Estimates for ideal, clean interfaces

orthorhombic LaRh (010)/cubic SrTiO3 (110) interface
functional: ML-r2SCAN+rVV10
remark: this method failed a lab check: work of separation
W_sep: 1.25 J m⁻²

body-centered tetragonal In (001)/tetragonal FePt (100) interface
functional: ML-r2SCAN+rVV10
W_sep: 2.88 J m⁻²

Im-3m Fe(110) on I41/amd TbVO4(110)
functional: ML-r2SCAN+rVV10
remark: this method failed a lab check: work of separation
W_sep: 1.64 J m⁻²

trigonal Co2AlSi2 (0001)/tetragonal Ti4O5 (101) interface
functional: ML-r2SCAN+rVV10
W_sep: 3.68 J m⁻²

zinc-blende BeTe (100)/rock-salt LiF (100) interface
functional: ML-r2SCAN+rVV10
W_sep: 0.71 J m⁻²

hexagonal CuS (0001)/L12 HfIr3 (111) interface
functional: ML-r2SCAN+rVV10
W_sep: 2.54 J m⁻²

I4/mmm Y2BiO2(001) on Fm-3m NaCl(100)
functional: ML-r2SCAN+rVV10
remark: this method failed a lab check: work of separation
W_sep: 0.63 J m⁻²

cubic LaRh2 (111)/trigonal Co2AlSi2 (11-20) interface
functional: ML-r2SCAN+rVV10
W_sep: 2.75 J m⁻²

F-43m ScPdSb(100) on Pa-3 ZnSe2(100)
functional: ML-r2SCAN+rVV10
W_sep: 1.35 J m⁻²

hexagonal GaN (11-20)/tetragonal AgAuF4 (100) interface
functional: ML-r2SCAN+rVV10
W_sep: 1.84 J m⁻²

tetragonal AlInAs2 (100) [zincblende (110)]/cubic Cs2SnCl6 (110) interface
functional: ML-r2SCAN+rVV10
W_sep: 0.27 J m⁻²

orthorhombic SrGd2O4 (001)/cubic KBr (100) interface
functional: ML-r2SCAN+rVV10
W_sep: 0.42 J m⁻²